1. Nb5Pd2 [I4/mmm], (001) surface: ML-RPBE H adsorption energy (RPBE) -0.34 eV
2. BaMgSbF [P4/nmm, No. 129]: ML-r²SCAN+rVV10 (remark: without LO-TO splitting) highest-frequency Γ mode without LO–TO splitting 292 cm-1
3. BaMgPtGe2 [P4/nmm, No. 129]: ML-r2SCAN elastic shear modulus 38.8 GPa
4. AlGaN2(0001)/Co interface: ML-r²SCAN with HSE06 band edges (remark: this method failed a lab check) E_c − E_F at the interface 2.24 eV